Properties predicted by machine learning for known or invented materials (not first-principles results)

We ran ML-DFT-r2SCAN on CuMg14ZnO16 (space group P4/mmm) and found that its modulus of rigidity is 123 GPa.
When GaGeTe3 (space group C222) is calculated with ML-r²SCAN+rVV10, the modulus of rigidity is 12.4 GPa.